ML estimates (not first-principles results).

Q: What does ML-r2SCAN give for Ra3HfTi2F18 in P1, No. 1?
A: The formation energy from the elements is -3.92 eV atom⁻¹.

Q: What does ML-r2SCAN give for Co3CuC in Pm-3m, No. 221 (remark: without LO-TO splitting)?
A: The top zone-centre optical mode is 666 cm⁻¹.

Q: What does ML-HSE06 + SOC give for the InxGa1−xAs (x = 0.5)/Al0.4375Ga0.5625As0.25Sb0.75 interface grown on In0.5Ga0.5P0.5Sb0.5(001) (remark: this method failed a lab check)?
A: The conduction band discontinuity ΔE_c (positive if higher in Al0.4375Ga0.5625As0.25Sb0.75) is 1.02 eV.

Q: What does ML-HSE06 + SOC give for Al0.375Ga0.625As/Al0.6875Ga0.3125As on GaAs(110) (remark: this method failed a lab check)?
A: The conduction band discontinuity ΔE_c (positive if higher in Al0.6875Ga0.3125As) is -0.05 eV.

Task: estimate the ML-r²SCAN+rVV10 result for amorphous Si52Ga26Se22 (remark: a learned potential made the glass).
Answer: Young's modulus 79 GPa

Q: What does ML-HSE06+D3 give for As2Se2S in R-3m, No. 166?
A: The ε(0) is 204.

Task: estimate the ML-HSE06 result for C14H11N3O5 in P-1, No. 2.
Answer: estimated band-gap energy 2.83 eV

Task: estimate the ML-r²SCAN+rVV10 result for a-Hf–Si–O–N (34.2 at.% Hf, 4.2 at.% Si, 30.8 at.% O and 30.8 at.% N) (remark: a learned potential made the glass).
Answer: ρ 9.44 g/cm3